Predictions of a model fitted to DFT for possibly hypothetical materials.

Within ML-DFT-r2SCAN, Li5Sr3CuSi3O12 (P21) is found to have a cohesive energy of 5.45 eV/atom. BeH4K2 (Pnma) was studied in ML-DFT-r2SCAN, where its elastic constant (C11) equals 33 GPa. Within ML-DFT-r2SCAN, Al2GeMg13Pd2 (Amm2) is found to have an interband ε2 (5 eV) of 2.13. Ni2Sn2V (Immm) was studied in ML-DFT-r2SCAN, where its reflectance (633 nm) equals 56.7 %.